Estimated by a model fitted to DFT

polar orthorhombic HfO₂ in Pca2₁, La_{Hf}–Se_{O} center by ML-DFT-HSE06 => binding energy (positive if they attract) (La_Hf(-1) + Se_O(-1) → La_Hf–Se_O(-2)) 0.29 eV
α-Al₂O₃ in R3̄c, Si_{Al}–Sn_{Al} center by ML-DFT-HSE06 => binding energy (positive if they attract) (between neutral defects) 2.65 eV
4H-SiC, As_{Si}–Niᵢ center by ML-estimated DFT-HSE06 => binding energy (positive if they attract) (As_Si(+1) + Ni_i(-1) → As_Si–Ni_i(0)) 0.68 eV
C in Fd-3m, Ga on C's site next to interstitial vanadium (V, which isn't a vacancy) by ML-predicted DFT-HSE06 => binding energy (positive if they attract) (Ga_C(-1) + vanadium_i(0) → Ga_C–vanadium_i(-1)) 1.14 eV
InGaZnO₄ in P2/m, Sr_{In}–Kᵢ center, ordered alloy phase by surrogate DFT-HSE06 => binding energy (positive if they attract) (Sr_In(-1) + K_i(+1) → Sr_In–K_i(0)) 0.49 eV
SiO₂ in P3₂21, Cu diffusing interstitially, α-quartz, 2+ charge state by estimated DFT-r2SCAN => migration barrier 0.13 eV